Neural-network predictions (not first-principles results)

[ML-HSE] wolframite-type ZnWO4, substitutional vanadium on the zinc site (remark: further charges may be stable): E(1+/0) - E_VBM = 3.47 eV
[ML-HSE] ordered KTa0.25Nb0.75O3 [R3, rhombohedral], K(Ta) (remark: further charges may be stable): E(1+/0) - E_VBM = 1.35 eV
[ML-r2SCAN+rVV10 with HSE06 band edges] strontium aluminum antimonide Sr3AlSb3 [Cmce, orthorhombic], Se(Sb) (remark: further charges may be stable): E(1+/0) - E_VBM = 1.00 eV
[ML-r2SCAN+rVV10 with HSE06 band edges] stannite Ag2CdSnS4, Y(Cd) (remark: further charges may be stable): E(1+/0) - E_VBM = 1.29 eV
[ML-HSE] Y2SiO5 [P21/c], Mg on Y's site (remark: further charges may be stable): E(1+/0) - E_VBM = 0.59 eV
[ML-HSE] Cu2CdGeTeSe3 [Cm], As on Ge's site (remark: further charges may be stable): E(1+/0) - E_VBM = 0.67 eV
[ML-r2SCAN+rVV10 with HSE06 band edges] InP [F-43m], S on P's site (remark: further charges may be stable): E(1+/0) - E_VBM = 1.41 eV
[ML-DD-RSH-CAM] Cu2SbSiSe4 [Pmn2_1, orthorhombic], Vac(Se) (remark: further charges may be stable): E(1+/0) - E_VBM = 0.48 eV
[ML-DD-RSH-CAM] RbNa2BO3 [Pmmn, orthorhombic], Vac(O) (remark: further charges may be stable): E(1+/0) - E_VBM = 4.73 eV
[ML-HSE] Ruddlesden–Popper Ba3Zr2O7, Co(Zr) (remark: further charges may be stable): E(1+/0) - E_VBM = 0.54 eV
[ML-r2SCAN+rVV10 with HSE06 band edges] Li3BSe3 [P21/m], F on Se's site (remark: further charges may be stable): E(1+/0) - E_VBM = 2.18 eV
[ML-r2SCAN+rVV10 with HSE06 band edges] WO(P2O7) [C2/m, monoclinic], Cu(i) (remark: further charges may be stable): E(1+/0) - E_VBM = 2.87 eV
[ML-HSE] ZnInAsTe [R3m], interstitial H (remark: further charges may be stable): E(1+/0) - E_VBM = 1.01 eV
[ML-HSE] NaPbB5O9 [P2_1/c, monoclinic], F(O) (remark: further charges may be stable): E(1+/0) - E_VBM = 4.48 eV
[ML-HSE] AgGaTeSe [Cc], Dy on Ag's site (remark: further charges may be stable; 4f levels left out): E(1+/0) - E_VBM = 1.20 eV
[ML-r2SCAN with HSE06 band edges] schafarzikite-type ZnSb2O4, Br(O) (remark: further charges may be stable): E(1+/0) - E_VBM = 3.07 eV